Estimates, from a fitted model

For each compound: ML-estimated elastic stiffness constant C13 [GPa]; ML-estimated bulk modulus [GPa]; ML-estimated energy of formation [eV/atom]; ML-estimated shear modulus [GPa]; ML-estimated thermal conductivity [W/mK]
Sr(HO)2 | 10.4 31.8 -2.0 19.6 8
Sn0.5Te2Ir0.5 | 26.4 43.2 -0.28 24.9 2.2
GdMgZn4InAg2 | 53 71 -0.28 35.0 26
Ni0.94Mn0.06O2H2 | 25.6 57 -1.2 37.9 6.3
KNaSeO4 | 20.5 31.3 -1.6 17.4 1.6
manganese titanium boride Mn0.05Ti0.95B1.97 | 95 249 -1.1 251 78
MnBMoN3 | 122 212 -0.66 108 14
calcium rubidium chloride CaRbCl3 [P6_3/mmc, #194] | 10.3 22.4 -2.6 11.6 1.5